ML-r2SCAN+rVV10 gives amorphous hafnium silicon zirconium tantalum oxide (Hf0.7Si0.13Zr0.11Ta0.06O2.03) (remark: a learned potential made the glass) a tensile modulus of 133 GPa. ML-r2SCAN gives the yttrium zinc fluoride YZnF5 (space group C2/c) an electron effective mass m* of 0.60 m0. ML-r2SCAN predicts that the rubidium zirconium beryllium nitride RbZr3Be4N7 (space group P-1) has a predicted energy gap of 2.11 eV. ML-r2SCAN gives the (10-10) facet of Be2B7N7Te2 (space group P3) a surface formation energy of 1.70 J m⁻². ML-r2SCAN+rVV10 predicts that the (011) surface of Na3Hg8In3 (space group Immm) has a work function Φ of 3.64 eV. ML-r2SCAN+rVV10 gives PrCdPSe (space group P3m1) (remark: without LO-TO splitting) a highest optical phonon frequency at Γ of 288 1/cm. ML-r2SCAN+rVV10 gives Cs2La3Pu3Tl8Te4S12 (space group P2/m) a hole effective mass mh* of 1.06 m0. ML-r2SCAN gives AgGe2BS4O2 (space group P1) an optical dielectric constant of 4.86. ML-r2SCAN gives the (001) surface of ZnZrN2 (space group I41/amd) (from the bulk band edges) an ionization potential (IP) of 4.10 eV. ML-r2SCAN predicts that amorphous hafnium aluminum lanthanum silicon oxide (Hf0.52Al0.29La0.11Si0.08O1.8) (remark: a learned potential made the glass) has a static relative permittivity εr of 15.5. ML-r2SCAN gives SrY3HfN5 (space group C2/m) an enthalpy of formation of -1.80 eV atom⁻¹. ML-r2SCAN predicts that Y2Mn2Ni15 (space group R-3m) has an intrinsic resistivity at 300 K of 22.4 μΩ cm.